Machine-learning estimates, not calculations

Crystal; Theory; Remark; Result
Ce(001) bonded to rock salt-structured TiC(001); estimated r²SCAN+rVV10; this method has passed no lab check, and failed one on pairs that react; interfacial cleavage energy 2.4 J/m2
TaN(101̄0) [P6̄m2] on Tm(101̄0); estimated r²SCAN+rVV10; -; work of separation (WoS) 3.4 J/m2
SrS₂(100) on KPrO₂(101̄4); estimated r²SCAN+rVV10; -; work of separation (WoS) 0.6 J/m2
hexagonal Co(0001) on NdZn(111); estimated r²SCAN+rVV10; -; work of separation (WoS) 3.1 J/m2